Surrogate-model predictions:

With ML-r2SCAN meta-GGA, we obtain for Y6Mn9GaNi2Rh39 (Immm) an atomic volume of 15.0 Å^3/atom. Calculations on HfMg6Pt6 (Immm) with ML-r2SCAN meta-GGA yield an ε2 at 1.25 eV excluding the intraband (Drude) term of 28.8.